cubic HgF2(100)/cubic antiperovskite Na3OCl(100) interface; ML-r²SCAN+rVV10 (remark: this method failed a lab check); work of separation W_sep 1.80 J m⁻²
Fm-3m Ir(100) on F-43m SiC(110); ML-r²SCAN+rVV10 (remark: this method failed a lab check); work of separation W_sep 4.65 J m⁻²
orthorhombic CaBr2(010)/rhombohedral RbLaO2(10-14) interface; ML-r²SCAN+rVV10 (remark: this method failed a lab check); work of separation W_sep 0.27 J m⁻²
tetragonal Mo2B(101)/tetragonal SnO(001) interface; ML-r²SCAN+rVV10 (remark: this method failed a lab check); work of separation W_sep 1.66 J m⁻²
hexagonal Pt2Si3(0001)/cubic ZnS(111)A interface, coincidence cell 2; ML-r²SCAN+rVV10 (remark: this method failed a lab check); work of separation W_sep 1.45 J m⁻²
cubic PtAl(100)/SiC(110) (F-43m) interface; ML-r²SCAN+rVV10 (remark: this method failed a lab check); work of separation W_sep 2.69 J m⁻²
fcc Cu(111)/tetragonal SnO(001) interface; ML-r²SCAN+rVV10 (remark: this method failed a lab check); work of separation W_sep 1.24 J m⁻²
tetragonal CdAs2(100)/cubic YZn(100) interface; ML-r²SCAN+rVV10 (remark: this method failed a lab check); work of separation W_sep 2.53 J m⁻²
Fd-3m TiW(110) [bcc (110)] on Fm-3m PbSe(110); ML-r²SCAN+rVV10 (remark: this method failed a lab check); work of separation W_sep 2.46 J m⁻²
P-6m2 NbN(10-10) on Fm-3m PbPo(111); ML-r²SCAN+rVV10 (remark: this method failed a lab check); work of separation W_sep 0.50 J m⁻²
tetragonal ZrS(001)/hexagonal close-packed Lu(10-11) interface, coincidence cell 4; ML-r²SCAN+rVV10 (remark: this method failed a lab check); work of separation W_sep 2.07 J m⁻²
tetragonal ZrH2(112)/cubic AlAs(110) interface; ML-r²SCAN+rVV10 (remark: this method failed a lab check); work of separation W_sep 1.44 J m⁻²
cubic PdCu3(100)/rhombohedral NaYS2(10-14) interface; ML-r²SCAN+rVV10 (remark: this method failed a lab check); work of separation W_sep 1.29 J m⁻²
orthorhombic SnS(100)/orthorhombic Rb2Se3(110) interface; ML-r²SCAN+rVV10 (remark: this method failed a lab check); work of separation W_sep 0.30 J m⁻²
antifluorite Na2Te(111)/cubic La2Hf2O7(110) interface; ML-r²SCAN+rVV10 (remark: this method failed a lab check); work of separation W_sep 0.55 J m⁻²
D0a Cu3Al(021)/cubic C(111) interface; ML-r²SCAN+rVV10 (remark: this method failed a lab check); work of separation W_sep 4.62 J m⁻²
C2/m Nb2Se(100) on P63/mcm Nb5N6(0001); ML-r²SCAN+rVV10 (remark: this method failed a lab check); work of separation W_sep 1.90 J m⁻²
triclinic In4Sn3O12(01-1)/rhombohedral NaYS2(10-14) interface, coincidence cell 2; ML-r²SCAN+rVV10 (remark: this method failed a lab check); work of separation W_sep 1.25 J m⁻²
rhombohedral RbErO2(10-14)/orthorhombic Ca3VN3(001) interface; ML-r²SCAN+rVV10 (remark: this method failed a lab check); work of separation W_sep 0.95 J m⁻²
C15 PrPt2(100)/hexagonal NbB2(10-11) interface; ML-r²SCAN+rVV10 (remark: this method failed a lab check); work of separation W_sep 2.84 J m⁻²
body-centered cubic W(110)/hexagonal Cr2AlC(10-10) interface; ML-r²SCAN+rVV10 (remark: this method failed a lab check); work of separation W_sep 3.53 J m⁻²
P63mc AlN(11-20) on P4/nmm WO3(001); ML-r²SCAN+rVV10 (remark: this method failed a lab check); work of separation W_sep 0.91 J m⁻²
hexagonal TlInS2(10-12)/cubic CaS(100) interface, coincidence cell 2; ML-r²SCAN+rVV10 (remark: this method failed a lab check); work of separation W_sep 0.50 J m⁻²
low-BaSi2O5(100)/sillenite-type Bi12GeO20(100) interface; ML-r²SCAN+rVV10 (remark: this method failed a lab check); work of separation W_sep 0.65 J m⁻²